# Estimates from a network trained on simulations for known or invented materials (not calculations)

| Formula | Space group | Theory | Interband ε2 at 1 eV |
|---|---|---|---|
| Pd12Sn3Te | R-3 | ML-r2SCAN | 44.3 |
| Rh4Cu4Pt5 | #87 | ML-r2SCAN | 83 |